Zr<sub>6</sub>CuIr<sub>2</sub> (P-62m)
functional: ML-DFT-r2SCAN
estimated VBM–CBM gap: 0.00 eV

Zr<sub>2</sub>SbSi<sub>2</sub> (Cmmm)
functional: ML-DFT-r2SCAN
estimated VBM–CBM gap: 0.00 eV

LaZnCH (R-3m)
functional: ML-DFT-r2SCAN
estimated VBM–CBM gap: 0.03 eV

CaPtSb (F-43m)
functional: ML-DFT-PBEsol
estimated VBM–CBM gap: 0.00 eV

Cr<sub>2</sub>Si<sub>4</sub>Ge<sub>2</sub>SO<sub>21</sub> (I4<sub>1</sub>/amd)
functional: ML-DFT-r2SCAN
estimated VBM–CBM gap: 1.63 eV

AcMnTh<sub>2</sub>Ag<sub>5</sub> (I4/mcm)
functional: ML-DFT-r2SCAN
estimated VBM–CBM gap: 0.00 eV

CrWO6 (P-1)
functional: ML-r2SCAN+U
estimated VBM–CBM gap: 1.90 eV

CsGdThS<sub>4</sub> (P2<sub>1</sub>2<sub>1</sub>2<sub>1</sub>)
functional: ML-r2SCAN+rVV10
estimated VBM–CBM gap: 2.65 eV

MgZnTe<sub>2</sub> (P-42<sub>1</sub>m)
functional: ML-r2SCAN+rVV10
estimated VBM–CBM gap: 2.09 eV

Pb<sub>4</sub>Ti<sub>11</sub>O<sub>26</sub> (P1)
functional: ML-r2SCANh
estimated VBM–CBM gap: 3.41 eV

HfFeAl<sub>5</sub> (P4/mmm)
functional: ML-DFT-r2SCAN
estimated VBM–CBM gap: 0.00 eV

Li3Nb4CuO13 (Cmcm)
functional: ML-r2SCANh
estimated VBM–CBM gap: 1.94 eV